Rough figures, taken from calculations and perturbed at random

{"formula": "wurtzite ZnO", "sg": "P63mc", "case": "nearest-neighbor pair of a S_O substitution and a N atom occupying an O site", "xc": "approximate HSE06", "remark": "N_O–S_O can rearrange into a lower defect", "0/-1 level, VBM-referenced [eV]": 1.37}
{"formula": "monoclinic HfO2", "case": "empty O lattice site adjacent to the Sc_Hf substitutional defect", "xc": "approximate HSE06", "energy of the -1/-2 transition above the valence band top [eV]": 5.21}
{"formula": "c-Si", "case": "nearest-neighbour configuration of an interstitial Co atom and In substituting for Si", "xc": "approximate HSE06", "remark": "at or just beyond a band edge in HSE06", "location of ε(+1/0) above the valence band edge [eV]": -0.45}
{"formula": "4H-SiC", "case": "C_i interstitial next to a F_i interstitial", "xc": "approximate HSE06", "E(-1/-2) − E_VBM [eV]": 3.39}
{"formula": "bulk 2H-WSe2", "case": "one Re atom in place of a host W atom in the first coordination shell of O at a site normally held by Se", "xc": "approximate HSE06", "E(+1/0) − E_VBM [eV]": 1.15}
{"formula": "baddeleyite (ZrO2)", "case": "Sr on Zr's site next to interstitial H", "xc": "approximate HSE06", "transition level above valence band (-1/-3) [eV]": 4.62}
{"formula": "BN", "sg": "F-43m", "case": "1NN complex of one H atom in an interstitial position with C substituting for B", "xc": "approximate HSE06", "+1/0 level relative to the VBM [eV]": 2.21}
{"formula": "α-quartz SiO2", "case": "complex of Hf on the Si sublattice and the F interstitial at nearest-neighbour separation", "xc": "approximate HSE06", "remark": "Hf_Si–F_i(+1) can rearrange into a lower defect; the host may rearrange around Hf_Si–F_i(0); Hf_Si–F_i can rearrange into a lower defect; the host may rearrange around Hf_Si–F_i(+1)", "transition level above valence band (+1/0) [eV]": 0.47}